ML estimates for real and hypothetical materials (not first-principles results):

With ML-r2SCAN, we obtain for LuNaF4 [P3] an isotropic average of the lattice thermal conductivity tensor at 300 K without isotopic disorder (phonon Boltzmann equation, r2SCAN meta-GGA) of 2.25 W m⁻¹ K⁻¹.
With ML-r²SCAN+rVV10, we obtain for CuZn(110)/single-layer GaTe a W_ad (unrelaxed) of 0.44 J/m2.